Output of a DFT surrogate for real and hypothetical materials:

Calculations on Co₆Ga₂AlNbTa₂ (space group No. 225) with ML-r²SCAN yield a formation energy per atom of -0.40 eV atom⁻¹.